# Learned estimates of DFT results for real and hypothetical materials

## Ca2SrSbP (#99)
ML-r2SCAN+rVV10 results
predicted least direct gap slope with log volume: 0.18 eV

## CuPd(110) on YOF(0001) (rhombohedral oxyfluoride structure)
ML-r2SCAN+rVV10 results
spacing: 2.37 Å

## Mo3Cu4Zn23Y (#191)
ML-r2SCAN meta-GGA results
interband ε2 (1 eV): 45.7

## YTl2Cl5 (#62)
ML-HSE06 hybrid DFT results
volume: 29.1 Å³ per atom